Estimates, from a fitted model

Columns: ML-estimated elastic constant C11 [gigapascals]; ML-estimated bulk modulus [GPa]; ML-estimated coefficient of thermal expansion [10⁻⁶/K]; ML-estimated Debye temperature [K]; ML-estimated ΔH_f [eV atom⁻¹]
CeTi₃O₈, 261, 160, 7.6, 540, -3.37
Na₃TlF₄, 71, 37, 31.3, 297, -2.60
MnGeF₆, 45.2, 19, 23.5, 332, -2.81
NdRh₂B₂C, 277, 200, 7.6, 375, -0.60
Ca0.12Mn1.63Al1.98Zn0.8Fe0.47Si3O12, 302, 180, 5.3, 712, -2.91
RbF₀.₉₅Br₀.₀₅, 54, 27, 32.0, 224, -2.85
TeRh3, 252, 180, 10.6, 279, -0.17
Pt₀.₃Re₀.₇, 585, 350, 6.0, 420, -0.18
Ag2FeS8CsP2, 48.8, 29, 15.5, 214, -0.60
Ca3Al2Sn3Te12, 43.0, 26, 16.7, 168, -0.77
Y0.5Hf0.5O1.909, 322, 170, 8.8, 511, -3.86
Ti0.9Ta0.1C0.91, 517, 250, 8.0, 839, -0.99
Mo₀.₉₉Re₀.₀₁, 465, 270, 5.2, 453, -0.02
Bi7Mo3, 94, 63, 14.6, 158, 0.13
K₂CaF₄, 83, 40, 25.9, 366, -3.52
CuIr₀.₈₆₄₉V₀.₀₉₆₁, 329, 220, 10.5, 330, 0.00